ML estimates for known or invented materials:

melt-quenched amorphous ZrYW (atomic ratio Zr:Y:W = 70:17:13) was studied in ML-r2SCAN (remark: a learned potential made the glass), where its formation energy equals 0.20 eV/atom.
the β-silicon nitride-type Si3N4(0001)/In(101) interface was studied in ML-r2SCAN+rVV10 with HSE06 band edges, where its electron barrier equals 3.68 eV.
Within ML-r2SCAN+rVV10, glassy GeAsSe (atomic ratio Ge:As:Se = 29:21:50) (remark: a learned potential made the glass) is found to have a formation energy of -0.10 eV/atom.
Within ML-RPBE, a Pd2PtAs(1 1 0) slab (space group I-4) is found to have an adsorption energy of OH by RPBE of 0.72 eV.
cubic InAs(100) covered by rhombohedral Bi(01-12) was studied in ML-r2SCAN+rVV10 with HSE06 band edges (remark: this method failed a lab check), where its electron barrier equals -0.22 eV.
Y(0001) on LiTaO3(10−10) (lithium niobate structure) was studied in ML-r2SCAN+rVV10 with HSE06 band edges, where its electron barrier equals 0.57 eV.
ScHfRhIr (space group F-43m) was studied in ML-r2SCAN, where its plasma frequency equals 5.77 eV.
Within ML-r2SCAN, the (11-1) surface of Ca5Te5SCl3 (space group Pm) is found to have a surface energy of 0.26 J/m2.
Fm-3m KCl(100) on P63/mmc Li3P(0001) was studied in ML-r2SCAN+rVV10 with HSE06 band edges, where its valence offset (film less substrate) equals -4.44 eV.
glassy La–Si–O–N (25.3 at.% La, 15.5 at.% Si, 39.7 at.% O and 19.5 at.% N) was studied in ML-r2SCAN (remark: a learned potential made the glass), where its formation energy equals -2.73 eV/atom.
Within ML-r2SCAN+rVV10 with HSE06 band edges, C2/m Ni3Sn4(001) on P-3m1 CaMg2As2(0001) (remark: this method failed a lab check) is found to have an electron barrier of 1.10 eV.
Within ML-r2SCAN+U, CuHBS3O12 (space group P2) is found to have a predicted band gap of 2.43 eV.
Within ML-r2SCAN+rVV10, the cubic LiZn(100)/tetragonal SnF4(001) interface (remark: this method failed a lab check) is found to have a work of separation of 2.31 J/m².
glassy GeAsSbTeSe (atomic ratio Ge:As:Sb:Te:Se = 6:30:8:40:16) was studied in ML-r2SCAN+D3 (remark: a learned potential made the glass), where its formation energy equals 0.05 eV/atom.
Within ML-r2SCAN+rVV10, a dilute Co impurity in Sb (space group R-3m) is found to have a heat of solution from its element of 1.56 eV.
amorphous Hf37Zr37Al26 oxide was studied in ML-r2SCAN+rVV10 (remark: a learned potential made the glass), where its Young's modulus equals 146 GPa.
Within ML-r2SCAN+rVV10 with HSE06 band edges, monoclinic GdNbO4(110) covered by TiSi2(021) [Cmcm], fit 3 (remark: this method failed a lab check; 4f levels left out) is found to have an electron barrier of 1.45 eV.
MgPd4Sn (space group Cmmm) was studied in ML-r2SCAN, where its plasma frequency equals 6.20 eV.
Within ML-r2SCAN+rVV10, the TiO2(110) [P4_2/mnm]/rhombohedral SrCN2(01-12) interface (remark: this method failed a lab check) is found to have a work of separation of 0.91 J/m².
amorphous Co63B32C5 was studied in ML-r2SCAN (remark: a learned potential made the glass), where its density equals 7.84 g/cm³.
Within ML-r2SCAN+rVV10, non-crystalline Ti0.71Nb0.19La0.1O2.04 (remark: a learned potential made the glass) is found to have a formation energy of -3.28 eV/atom.
Ra6Ru3O12Cl2 (space group P-3m1) was studied in ML-r2SCAN, where its hole mass equals 15.4 m_e.
a La2NiSc2Sn4(0 1 0) slab (space group Cmmm) was studied in an ML model of the study of adsorption in HSE06 (starting from r2SCAN's structures), where its adsorption energy of H2O by HSE06 equals -0.80 eV.
amorphous Si65Sc26La9 oxide was studied in ML-r2SCAN (remark: a learned potential made the glass), where its formation energy equals -3.17 eV/atom.